* hexagonal MoSe2(0001)/hexagonal MoS2(0001) interface: ML-r2SCAN+rVV10 with HSE06 band edges valence-band edge of MoSe2 above that of MoS2 0.30 eV
* monoclinic Be2Br4Cl4CsNa2Rb [P2_1/m]: ML-r2SCAN+rVV10 effective mass (holes) 4.1 m_e
* (100) cubic CaLa4Te3 surface [Pm-3m]: ML-RPBE RPBE-calculated adsorption energy E_ads for OH -1.88 eV
* BeFeRhO4 [Imma], neutral O vacancy, O-rich: ML-r2SCAN+U defect formation energy 3.70 eV
* a-GeAsTeS (atomic ratio Ge:As:Te:S = 39:27:8:26): ML-r2SCAN with HSE06's shift (remark: a learned potential made the glass; this method failed a lab check) estimated Eg (Tauc) 0.70 eV
* orthorhombic Be3In2La4Ni2Sn [Immm]: ML-r2SCAN estimated band-gap energy 0.00 eV
* triclinic O6Ti2Zr [P1]: ML-r2SCAN+U estimated band-gap energy 3.28 eV
* Cr(100) contact to monolayer antimonene: ML-r2SCAN+rVV10 unrelaxed work of adhesion 4.06 J/m2
* a-Hf–La–Ta–O (15.2 at.% Hf, 10.5 at.% La, 8.1 at.% Ta and 66.3 at.% O): ML-r2SCAN with HSE06's shift (remark: a learned potential made the glass; this method failed a lab check) estimated Eg (Tauc) 5.14 eV
* tetragonal Ge2LaZr3 [P-4m2]: ML-r2SCAN estimated band-gap energy 0.00 eV
* (01-12) rhombohedral Al3Ni7Rh8Zr4 surface [R-3m]: ML-r2SCAN WF 4.29 eV
* amorphous Si60Sc40 oxynitride with 44% N: ML-r2SCAN+rVV10 (remark: a learned potential made the glass) Young's modulus (Y) 140 GPa
* (110) orthorhombic Cl2Ge2O surface [Cmc2_1], from the bulk band edges: ML-HSE06 ionisation energy 6.42 eV
* hexagonal AuBiC2Zr4 [P-6m2]: ML-PBEsol electrical resistivity at 300 K 33.2 μΩ·cm
* Pt3Sn(111) contact to monolayer BiOCl: ML-r2SCAN+rVV10 with HSE06 band edges (remark: this method failed a lab check) Schottky barrier to the conduction band 0.28 eV
* tetragonal AgCdF3 [I4_1]: ML-r2SCAN effective mass (holes) 10.1 m_e
* tetragonal potassium sulfide (K2S) [P4_12_12], (001)-oriented surface, from the bulk band edges: ML-HSE06 ionisation energy 3.54 eV
* Sn3Bi2 [Immm]: ML-r2SCAN+rVV10 incompressibility 53 GPa
* In0.625Al0.375As/In0.0625Ga0.9375As0.3125Sb0.6875 on InAs(001): ML-HSE06 + SOC (remark: this method failed a lab check) conduction-band edge of In0.0625Ga0.9375As0.3125Sb0.6875 above that of In0.625Al0.375As 0.09 eV
* cubic SrO(100)/tetragonal Bi2O2Se(112) interface: ML-r2SCAN+rVV10 (remark: this method failed a lab check) work of separation 0.76 J/m2
* trigonal B9Ge4Sc6 [P-3m1]: ML-r2SCAN estimated band-gap energy 0.00 eV
* monoclinic Gd4N2S3 [C2/m]: ML-r2SCAN me* 1.05 m_e
* orthorhombic BaCO3(101)/rhombohedral RbDyS2(10-14) interface: ML-r2SCAN+rVV10 (remark: this method failed a lab check) work of separation 0.59 J/m2
* amorphous As12Ge36S43Se9: ML-r2SCAN+D3 (remark: a learned potential made the glass) energy of formation -0.16 eV per atom
* trigonal HfTe2(0001)/hexagonal SrAgP(10-12) interface: ML-r2SCAN+rVV10 (remark: this method failed a lab check) work of separation 0.70 J/m2
* orthorhombic CdO8Pb2U [Cmmm]: ML-r2SCAN ε(0) 17.6
* SrSeIn2 [Cmcm]: ML-r2SCAN electrical resistivity at 300 K 49 μΩ·cm
* (041) orthorhombic BiCu5Pd6 surface [Cmmm]: ML-r2SCAN γ_surf 1.44 J/m2
* Mg3La on InP(110): ML-r2SCAN interfacial energy -1.25 J/m2
* amorphous B74Ga15Al11 oxide: ML-r2SCAN (remark: a learned potential made the glass) DC dielectric constant 4.65
* Ba2SrAs3N7 [P21], at 300 K: ML-r2SCAN isotope-pure lattice thermal conductivity (LTC) 1.95 W/m-K
* tetragonal Bi2CaK2Mg [P-4m2]: ML-r2SCAN+rVV10 heat of formation -0.74 eV per atom